Li3NbO4 (P2/c) by ML-r2SCANh (remark: without LO-TO splitting) → ω_max(Γ) 807 1/cm
In6Ge6Sb11 (R3m) by ML-r2SCAN+rVV10 → B_0 43.8 GPa